# Learned estimates of DFT results

| Crystal | Space group | Functional | Remark | Result |
|---|---|---|---|---|
| As1 La1 Sb1 | #63 | ML-r2SCAN+rVV10 | - | absorptive part of the interband relative permittivity at 1.25 eV 10.7 |
| Fe2ZnF12 | P-1 | ML-r2SCAN and r2SCAN+rVV10 | - | lattice contribution to the permittivity ε_latt 3.14 |
| Mn5 N6 P3 Zn10 | #193 | ML-r2SCAN | - | largest atomic magnetic moment 3.52 μ_B |
| Au1 La3 Pd1 | #63 | ML-r2SCAN | - | atomization energy per atom 4.54 eV per atom |
| Ba3SiF | C2/m | ML-r2SCAN+rVV10 | - | average volume per atom 38.3 Å³/atom |
| Cu₂HgSiTe₄(001) (I4̄2m)/AlN(112̄0) (P6₃mc) stack | - | ML-r2SCAN+rVV10 | - | shortest nearest-neighbour distance across the interface 1.96 Å |
| S3 Se4 Sr9 Te2 | #146 | ML-r2SCAN+rVV10 and r2SCAN | - | largest thickness-shear coupling k² 0.2 % |
| Al1 Pt2 V1 | #123 | ML-r2SCAN | - | Re εr at 633 nm wavelength 5.1 |
| Hf1 Ni3 O14 Y4 | #146 | ML-r2SCAN+U | - | ρ 6.52 g/cc |
| S3 Sn4 Te1 | #6 | ML-r2SCAN+rVV10 and r2SCAN | - | intensity of the strongest infrared line 1412 km/mol |
| AlN(112̄0) (P6₃mc)/SrS₂(001) (I4/mcm) stack | - | ML-r2SCAN+rVV10 | - | dipole-induced potential shift at the interface -0.82 eV |
| Ga1 O12 Si2 V2 Y1 | #8 | ML-r2SCAN | - | ρ 3.93 g/cc |
| Ba1 Nb2 Rh3 | #191 | ML-r2SCAN | - | lowest volume plasmon energy Ep 9.9 eV |
| Ge1 La1 Si1 | #60 | ML-r2SCAN | - | Re εr at 633 nm wavelength -5.7 |
| K2Ir3CrO12 | C2 | ML-r2SCAN | - | cohesive energy with SOC 4.53 eV per atom |
| Fe4 Ga6 Ir1 Pd2 Rh1 | #225 | ML-r2SCAN | - | transport spin polarization Pt 42 % |
| Ni3 O8 Pt1 | #212 | ML-r2SCAN+U | - | largest atomic magnetic moment 1.14 μ_B |
| KAsS2 | Cc | ML-r2SCAN+rVV10 and r2SCAN | - | hole Fröhlich parameter αh 3.7 |
| Au(111) on a Ga-terminated Ti₂GaC(0001) substrate | - | ML-r2SCAN+rVV10 | this method failed a lab check | equilibrium wetting angle θeq 5 deg |
| Sb1 Y2 | #166 | ML-r2SCAN+rVV10 | - | widest phononic band gap 1 cm⁻¹ |
| Cu1 Pt6 Y1 | #123 | ML-r2SCAN | - | maximum ρλ over the transport axes 10.7 ×10⁻¹⁶ Ω m² |
| RbK2BiCl6 | R3 | ML-r2SCAN | - | r2SCAN band gap without spin-orbit coupling 4.52 eV |
| Al2 In1 Sc2 | #127 | ML-r2SCAN | - | optical reflectivity R at 550 nm 52.6 % |
| Mg5TaN5 | C2/m | ML-r2SCAN+SOC | - | Eg (r2SCAN+SOC) 1.21 eV |